{"formula": "Na", "sg": "Cmce", "case": "(201) surface", "xc": "ML-r2SCAN+D4", "surface energy σ [J m-2]": 0.23}